Machine-learning estimates, not calculations

{"compound": "β-Si3N4", "space_group": "P63/m", "system": "Cd on Si's site next to Fe on Si's site", "method": "estimated HSE06", "complex binding energy for neutral defects (positive means attraction) [eV]": 0.82}
{"compound": "monoclinic HfO2", "space_group": "P21/c", "system": "Nb on Hf's site next to interstitial vanadium (V, which isn't a vacancy)", "method": "ML-estimated HSE06", "complex binding energy for Nb_{Hf}^{1-} + vanadium_{i}^{2-} → (Nb_{Hf}-vanadium_{i})^{3-} (positive means attraction) [eV]": 0.29}
{"compound": "α-Al2O3", "space_group": "R-3c", "system": "Re on Al's site next to interstitial O", "method": "ML-estimated HSE06", "complex binding energy for E_F = E_v + E_g/2 (positive means attraction) [eV]": 1.93}
{"compound": "alpha-tin(II) oxide", "space_group": "P4/nmm", "system": "V_{O}-Ta_{Sn} associate", "method": "ML-HSE06", "complex binding energy for E_F = E_v + E_g/2 (positive means attraction) [eV]": 0.02}